Values estimated by a neural network for known or invented materials (not simulated directly)

ML-DFT-r2SCAN run on Zn2As2O7 [C2/m], (001) surface finished: ionization energy = 7.97 eV
ML-DD-RSH-CAM run on CaAl2S4 (calcium thioaluminate) [P21/c, #14], silicon dopant on an aluminum site (remark: further charges may be stable) finished: transition level above valence band (+1/0) = 3.81 eV
ML-r2SCAN with hybrid band edges run on Si0.8P0.2O1.5 deposited on InGaP2 (remark: a learned potential made the glass; this method failed a lab check) finished: electron barrier = 3.99 eV
ML-r2SCAN+U and HSE06 run on Mg2FeF6 [P42/mnm, #136] finished: static permittivity = 5.57
ML-r2SCAN+rVV10 run on Si2Hg3TeSe3 [Pcca, #54] finished: bulk modulus = 23.4 GPa
ML-HSE06 with spin-orbit coupling where it matters, over all directions run on VAs4Cl11F14 [I-4, #82] finished: mean electron mass = 14.0 m_e
ML-r2SCAN+rVV10 run on LiBSe2 [P-4m2], at 300 K finished: isotopically pure lattice thermal conductivity = 23.9 W/(m K)
ML-r2SCAN+rVV10 with HSE06 band edges run on Mg2TeSe [I-42d, #122], manganese dopant on a magnesium site (remark: further charges may be stable) finished: transition level above valence band (+1/0) = 0.20 eV
ML-r2SCAN+rVV10 run on Au2SiS3(150) surface [C222, #21] finished: ionization energy = 6.06 eV
ML-DFT-r2SCAN run on AuAsOTe [P21, #4] finished: energy of formation = -0.47 eV/atom
ML-DD-RSH-CAM run on PtF4 (platinum tetrafluoride) [Fdd2, #43], sulfur dopant on a fluorine site (remark: further charges may be stable) finished: transition level above valence band (0/-1) = 4.52 eV
ML-DFT-r2SCAN run on Ba2Sr4Zn3O9 [P21/c, #14] finished: static permittivity = 17.2